crystal  space group  theory  remark  result
ScHfNi10  Pmmm  ML-r²SCAN  -  estimated band gap E_g 0.00 eV
MgHfN2(001) surface  P-4m2  ML-r²SCAN  -  surface energy γ 1.72 J/m2
Pd3Pb3Bi4(321) surface  I422  ML-r2SCAN+rVV10  -  electron work function 4.13 eV
HfOs/Si(110), with interfacial B  -  ML-r2SCAN with HSE06 band edges  this method failed a lab check  E_c − E_F at the interface 0.45 eV